Estimated by a model fitted to DFT

Crystal  Functional  Work of separation [J m-2]
P63/mmc Ti2GaC(0001) on Pa-3 PdSb2(111)  surrogate r²SCAN+rVV10  3.45